diamond (100) covered by Ti₃Pd₅ | ML-r2SCAN with HSE06 band edges (remark: this method failed a lab check) | φ_Bn 3.93 eV
YCuS2 in Pnma | ML-r2SCAN | bulk modulus B 76 GPa
SmNiGa in Pnma, (201) face | an ML model of the study of adsorption in HSE06 (starting from r2SCAN's structures) | hybrid-DFT (HSE06) adsorption energy for *H -0.90 eV
MgHgSn2P4 in I-4, Mg on Hg's site, in the growth that favours it most | ML-r2SCAN with HSE06 band edges (remark: further charges may be stable) | midgap formation energy -0.02 eV
a-Sn₀.₃₃Hf₀.₃₁Ga₀.₂₃In₀.₁₃O₁.₈₂ | ML-r2SCAN (remark: a learned potential made the glass) | ε_s 15.3
PbNaWF₆ in P2₁3 | ML-r2SCAN+U+rVV10 | conduction-band effective mass 1.04 m_0
AlMnGa₅ in P4/mmm | ML-r2SCAN | predicted E_gap 0.00 eV
Cu3HfTa3O11 in Cc | ML-HSE06, on the structure from r2SCAN+U+rVV10 | high-frequency dielectric constant 5.10
Ru (0001)/Na₂O (111) stack | ML-r2SCAN+rVV10 (remark: this method failed a lab check) | ideal work of separation 0.64 J/m^2
MgZnAl₄O₈ in C2/c | ML-r2SCAN | high-frequency dielectric constant 3.09
Bi₂Te₂S in R-3m, substitutional arsenic on the sulfur site (As_S) | ML-HSE06 (remark: further charges may be stable) | (-/0) acceptor level above the valence band 0.02 eV
Cr2ZnC in P63/mmc | ML-r2SCAN | E_form 0.03 eV atom⁻¹
pyrochlore Bi₂Ru₂O₇, (100) face | ML-r2SCAN | work function φ 4.31 eV
Y₄GeO₈ in Pnma, interstitial oxygen (Oᵢ), in the growth environment that most promotes this defect | ML-r2SCAN with HSE06 band edges (remark: further charges may be stable) | midgap formation energy 0.99 eV
Li2Pb3PuS6 in C2/m, (131) surface, from the bulk band edges | ML-HSE06 | ionization energy 5.26 eV
crystalline Ta₃HfN₄/a-HfO₂ | ML-r2SCAN (remark: a learned potential made the glass) | W_sep (unrelaxed) 1.23 J/m^2
Ba2Pt5Si in I4mm | ML-r2SCAN | ħω_p 2.77 eV
LiGaCr₄Se₈ in F-43m | ML-r2SCAN | effective mass of holes 2.37 m_0
amorphous hafnium yttrium oxynitride (Hf₀.₈₆Y₀.₁₄O₁.₅₇₇N₀.₂₃₆) | ML-r2SCAN+rVV10 (remark: a learned potential made the glass) | energy of formation ΔE_f -3.49 eV atom⁻¹
Cu₆GeWS₈ in F-43m | ML-HSE06 | predicted E_gap 1.70 eV
Ho₆C₃Cl₅ in C2/m | ML-r2SCAN | shear modulus 37.5 GPa
cubic InAs (110) covered by cubic HfMo₂ (110) | ML-r2SCAN+rVV10 (remark: this method failed a lab check) | ideal work of separation 2.91 J/m^2
SrZn₂GeP in I4mm | ML-HSE06 | predicted E_gap 0.00 eV
amorphous B61Tm27Ta12 oxide | ML-r2SCAN+rVV10 (remark: a learned potential made the glass) | volumetric mass density 5.17 g/cm^3
Re3OsC in P63mc | ML-PBEsol | shear modulus 235 GPa
Sn (100)/LaScO₃ (001) stack | ML-r2SCAN+rVV10 (remark: this method failed a lab check) | ideal work of separation 0.82 J/m^2
Au₃P₁₁ in R3 | ML-r2SCAN+rVV10 | bulk modulus B 70 GPa
BaCuO2 in Cmcm, at 300 K | ML-r2SCAN | isotopically pure lattice thermal conductivity 4.8 W/m-K
LaScGa₂Zn₂ in P-3m1 | ML-r2SCAN | ħω_p 3.50 eV
C₂₅H₃₂N₂O₇ in P1 | ML-HSE06 | predicted E_gap 4.09 eV
ZrNb₅C₄ in C2/m | ML-r2SCAN, quasi-harmonic to first order | α_V/3 at room temperature (r2SCAN) 4.7 ppm/K
Pd2Bi in P-62c | ML-r2SCAN | bulk modulus B 121 GPa